Machine-learning estimates, not calculations

P4/mmm NbIr(110) on Pnma Ir2Si(100) by ML-predicted r²SCAN+rVV10 => interface separation energy 5.7 J m-2
BiTi8O7 (010)/SnS (100) junction by ML-predicted r²SCAN+rVV10 (remark: this method failed a lab check: work of separation) => interface separation energy 0.65 J m-2
GaGeTe (0001)/RbHoO2 (10-14) junction by ML-predicted r²SCAN+rVV10 => interface separation energy 0.31 J m-2
I41/a SrMoO4(001) on Cmcm KCuO2(010) by ML-predicted r²SCAN+rVV10 => interface separation energy 0.21 J m-2
Ag2BaS2 (0001)/cubic ZrO2 (110) junction by ML-predicted r²SCAN+rVV10 => interface separation energy 0.98 J m-2
R-3m LiPb(01-12) on Pnna GeAsSe(001) by ML-predicted r²SCAN+rVV10 (remark: this method failed a lab check: work of separation) => interface separation energy 0.42 J m-2
Fm-3m Cu(110) on I4/mmm TiAl3(101) by ML-predicted r²SCAN+rVV10 => interface separation energy 3.68 J m-2
Cr3Si (100)/Mo5Ge3 (100) junction by ML-predicted r²SCAN+rVV10 => interface separation energy 3.52 J m-2
TaAs2 (10-1)/TbN (100) junction by ML-predicted r²SCAN+rVV10 (remark: this method failed a lab check: work of separation) => interface separation energy 1.04 J m-2
TaC (100)/CaTe (100) junction by ML-predicted r²SCAN+rVV10 (remark: this method failed a lab check: work of separation) => interface separation energy 0.65 J m-2
Ca (001) in contact with V-ended V3Si (001) (A15 type) by ML-predicted r²SCAN+rVV10 (remark: this method has passed no lab check, and failed one on pairs that react) => work of interfacial separation per unit area 2.01 J m-2
ZrAl3 (101)/Pt2Ge3 (100) junction by ML-predicted r²SCAN+rVV10 => interface separation energy 3.23 J m-2
Fm-3m NaBr(100) on P21/m TiS3(001) by ML-predicted r²SCAN+rVV10 => interface separation energy 0.22 J m-2
Fm-3m CeO2(111) on Pnma YScO3(001) by ML-predicted r²SCAN+rVV10 => interface separation energy 1.31 J m-2
Fm-3m Ir(110) on Fm-3m YH2(111) by ML-predicted r²SCAN+rVV10 => interface separation energy 3.6 J m-2
TiSb2 (112)/InPS4 (100) junction by ML-predicted r²SCAN+rVV10 (remark: this method failed a lab check: work of separation) => interface separation energy 1.09 J m-2
Sr2NI (10-14)/CsBr (110) junction by ML-predicted r²SCAN+rVV10 => interface separation energy 0.34 J m-2
Pm-3m CoAl(100) on Pm-3n Mo3Ge(100) by ML-predicted r²SCAN+rVV10 => interface separation energy 5.74 J m-2
I-4 ZnAl2Te4(100) on P63/mmc LaSeF(10-10) by ML-predicted r²SCAN+rVV10 => interface separation energy 0.32 J m-2
Pt (100)/AgCl (100) junction by ML-predicted r²SCAN+rVV10 (remark: this method failed a lab check: work of separation) => interface separation energy 1.57 J m-2
AuZn (100)/Ag2O (100) junction by ML-predicted r²SCAN+rVV10 (remark: this method failed a lab check: work of separation) => interface separation energy 2.84 J m-2
RuB2 (001)/Cu2SnTe3 (010) junction by ML-predicted r²SCAN+rVV10 => interface separation energy 1.88 J m-2
NbB (001)/Pt2Ge3 (100) junction by ML-predicted r²SCAN+rVV10 => interface separation energy 3.36 J m-2
CeO2 (111)/BaTiSi3O9 (0001) junction by ML-predicted r²SCAN+rVV10 => interface separation energy 1.55 J m-2
TiIr3 (100)/WSi2 (110) junction by ML-predicted r²SCAN+rVV10 => interface separation energy 5.45 J m-2
Li3Sb (100)/Te2SO7 (010) junction by ML-predicted r²SCAN+rVV10 => interface separation energy 1.24 J m-2
Pm-3m NdHg(111) on R-3 La4Ti3O12(01-12) by ML-predicted r²SCAN+rVV10 (remark: this method failed a lab check: work of separation) => interface separation energy 1.85 J m-2
Pm-3m LaCd(110) on P-3m1 Ho2O2Se(01-11) by ML-predicted r²SCAN+rVV10 (remark: this method failed a lab check: work of separation) => interface separation energy 1.5 J m-2
Pm-3m Ti3InN(110) on Fm-3m SrF2(110) by ML-predicted r²SCAN+rVV10 (remark: this method failed a lab check: work of separation) => interface separation energy 1.69 J m-2
LaPd3 (100)/Ti5Si4 (001) junction by ML-predicted r²SCAN+rVV10 => interface separation energy 4.11 J m-2
P6/mmm MgB2(10-10) on Pm-3m Pd3Sn(100) by ML-predicted r²SCAN+rVV10 => interface separation energy 3.7 J m-2
Imm2 Cu2GeTe3(121) on Pnma ZrGe(010) by ML-predicted r²SCAN+rVV10 => interface separation energy 1.53 J m-2